* amorphous Y0.9Si0.1O1.55 in contact with 4H-SiC: ML-r²SCAN with hybrid band edges (remark: a learned potential made the glass; this method failed a lab check) electron barrier 0.33 eV
* tetragonal Ag2MgO4 in I41/a: ML-r2SCAN meta-GGA hole mass 3.9 m_e
* Sr2RuCu3Ge4 in P-4m2: ML-r2SCAN meta-GGA bulk modulus 85 GPa
* Be4CdSb2I4 in Cm: ML-r²SCAN+rVV10 formation energy -0.34 eV per atom
* monoclinic Nb3Zn13Cd6CoPd27 in P2: ML-r2SCAN meta-GGA formation energy -0.43 eV per atom
* triclinic C30H22N2O2S4 in P-1: ML-HSE06 hybrid DFT electronic permittivity 3.32
* monoclinic Mg2Ti3Se8 in C2/m: ML-HSE06 hybrid DFT electronic permittivity 10.6
* rhombohedral Zr3CuZn8 in R3m: ML-PBEsol + SOC resistivity at 300 K 65 μΩ cm